| Compound | Symmetry | Theory | Static permittivity |
|---|---|---|---|
| B$_{2}$CaO$_{6}$Zr | R$\bar{3}$ | ML-r2SCAN | 11.7 |